Surrogate-model predictions

Fd-3m ZrMo2(110) on Fm-3m Co2MnSi(110)
functional: estimated r2SCAN+rVV10
work of separation per unit area: 4.3 J/m^2

TiSi(001) with a Bi4Se3(0001) overlayer
functional: estimated r2SCAN+rVV10
work of separation per unit area: 0.9 J/m^2

Th3P4(110) with an IrO2(100) overlayer
functional: estimated r2SCAN+rVV10
remark: this method failed a lab check: work of separation
work of separation per unit area: 3.8 J/m^2

Pm-3m FeNi3(100) on Fm-3m NaCl(100)
functional: estimated r2SCAN+rVV10
remark: this method failed a lab check: work of separation
work of separation per unit area: 0.4 J/m^2

Pm-3m CsCl(110) on R-3m Sr2NBr(10-14)
functional: estimated r2SCAN+rVV10
work of separation per unit area: 0.4 J/m^2

AlN(10-10) with a Ti3B4(001) overlayer
functional: estimated r2SCAN+rVV10
remark: this method failed a lab check: work of separation
work of separation per unit area: 2.5 J/m^2

Ru(0001) in contact with AlF3(01−12)
functional: estimated r2SCAN+rVV10
remark: this method failed a lab check: a work of adhesion's change between two substrates
interface separation energy: 0.4 J/m^2

K2S(111) with a TiH2(112) overlayer
functional: estimated r2SCAN+rVV10
remark: this method failed a lab check: work of separation
work of separation per unit area: 0.6 J/m^2